Surrogate-model predictions

trigonal Ag2BaS2(0001)/cubic GeTe(111) by ML-predicted r²SCAN+rVV10 => work of separation per unit area 0.74 J/m2
cubic V3Sb(110)/cubic K2SnCl6(110) by ML-predicted r²SCAN+rVV10 (remark: this method failed a lab check: work of separation) => work of separation per unit area 2.15 J/m2
tetragonal WSi2(001)/cubic Rb2Te(111) by ML-predicted r²SCAN+rVV10 (remark: this method failed a lab check: work of separation) => work of separation per unit area 0.44 J/m2
hexagonal AuSn(0001)/hexagonal Mg(0001) by ML-predicted r²SCAN+rVV10 => work of separation per unit area 2.2 J/m2